Rough figures, taken from calculations and perturbed at random

crystal & space group & case & functional & remark & result \\
\hline
HfZrO4 & Pc & S migration by the interstitial mechanism, ordered ferroelectric, charge -2 & approximate HSE & In r2SCAN a form with the displaced host atom further from the guest, or the host further rearranged, lies up to 0.2 eV below the lowest compact form & migration barrier (within the (0 1 0) plane) 1.54 eV \\
monoclinic hafnia & - & La$_{Hf}$-H$_{i}$ pair & approximate HSE & - & transition level above valence band (0/-2) 3.89 eV \\
NiSi$_{2}$ (nickel disilicide) & #225 & diffusion of Ni-site Cu via Ni vacancies, fluorite-type & approximate r²SCAN & In r2SCAN the search met a form with two or more host atoms on other elements' sites, 2.9 eV under the path's top & migration barrier (in all three dimensions) 3.05 eV \\
monoclinic zirconium dioxide & #14 & Cl$_{O}$-O$_{i}$ pair & approximate HSE & - & binding energy (positive if they attract) (Fermi level at mid-gap) 0.62 eV \\
4H-silicon carbide & - & Cl$_{C}$-P$_{C}$ pair & approximate HSE & Cl_C–P_C(+4) may not be converged & binding energy (positive if they attract) (Cl_C(+3) + P_C(+1) → Cl_C–P_C(+4)) -1.19 eV \\
Ag & Fm-3m & C migration by the interstitial mechanism, fcc & approximate r²SCAN & - & migration barrier (in all three dimensions) 0.95 eV \\
zinc-blende gallium arsenide & #216 & Si$_{As}$-Si$_{Ga}$ pair & approximate HSE & - & binding energy (positive if they attract) (Si_As(-1) + Si_Ga(+1) → Si_As–Si_Ga(0)) 0.57 eV \\
sapphire (aluminum oxide) & - & C$_{O}$-Y$_{Al}$ pair & approximate HSE & the host may rearrange around C_O–Y_Al(+2) & transition level above valence band (+2/+1) 2.74 eV \\